Surrogate-model predictions

With ML-r2SCAN+rVV10, we obtain for tetragonal Nb₄N₅(001)/hexagonal Ru(0001) an interfacial work of separation of 2.93 J m⁻².
With ML-r2SCAN+rVV10, we obtain for hexagonal WC(101̄0)/hexagonal LaGa₂(0001) an interfacial work of separation of 3.54 J m⁻².